Sc$_2$Sb$_2$S$_3$O$_3$ (R3c, #161) | ML-HSE06 | estimated band gap: 2.27 eV